Properties predicted by machine learning for real and hypothetical materials.

ML-r2SCAN run on Zr4Co5Sc in Pmc21 finished: lowest plasmon energy ħω_pl = 15.4 eV
ML-r2SCAN run on NiZnAl4 in #166 finished: lowest plasmon energy ħω_pl = 15.5 eV